Estimates from a network trained on simulations for real and hypothetical materials (not first-principles results):

[ML-r2SCAN+rVV10] Cs3Y3HfS8 in R-3m: elastic constant (C12) = 26 GPa